Estimates from a network trained on simulations for materials that may not exist (not simulated directly)

Calculations on α-Al(110) on orthorhombic Ag2SO4(011) with ML-r2SCAN+rVV10 with HSE06 band edges (remark: this method failed a lab check) yield an n-type Schottky barrier height of 0.63 eV.